Ca4Be8GeN9 [R-3] by ML-r2SCAN meta-GGA -> effective mass of holes 4 mₑ
BaPr2Lu2O7 [P21] by ML-r2SCAN meta-GGA -> effective mass of holes 3.1 mₑ
Cs5P2I2 [Cmce] by ML-r²SCAN+rVV10 -> effective mass of holes 7 mₑ
C3H5N5Se6 [P-1] by ML-r²SCAN+rVV10 -> effective mass of holes 2.6 mₑ
BaNi3MgO8 [P21/c] by ML-r²SCAN+U -> effective mass of holes 5 mₑ
CaIrTiO6 [C2/c] by ML-r2SCAN meta-GGA -> effective mass of holes 6 mₑ
CaMg2Br4Cl2 [P-1] by ML-r²SCAN+rVV10 -> effective mass of holes 2.1 mₑ
Cd2BN2H [Pnma] by ML-r2SCAN meta-GGA -> effective mass of holes 1.0 mₑ
Sr3AsN [Imma] by ML-r²SCAN+rVV10 -> effective mass of holes 0.6 mₑ
C4H12I4Pt2Te [P21/c] by ML-r²SCAN+rVV10 -> effective mass of holes 2.8 mₑ
BaCrS4 [C2/m] by ML-r²SCAN+rVV10 -> effective mass of holes 1.3 mₑ
Ca2MgO3 [Pmn21] by ML-r2SCAN meta-GGA -> effective mass of holes 1.9 mₑ